# Values estimated by a neural network for materials that may not exist (not simulated directly)

1. tetragonal Zn₄NiLa₅ (P4/mmm, No. 123): ML-r2SCAN ρ_0λ along the best axis 13 ×10⁻¹⁶ Ω m²
2. orthorhombic NpLiRbO₃ (Cmcm, No. 63): ML-r²SCAN+rVV10 shifted to the HSE06 gap ideal solar cell efficiency η (thickness L = 0.5 μm, direct absorption) 3 %
3. monoclinic Cd₃Y₂Ca₄O₁₀(110) slab (C2, No. 5): ML-r2SCAN predicted surface band gap 2.3 eV
4. tetragonal Ga₃Pd₁₂Mn (P4/mmm, No. 123): ML-r2SCAN imaginary part of the interband dielectric function at 0.75 eV 52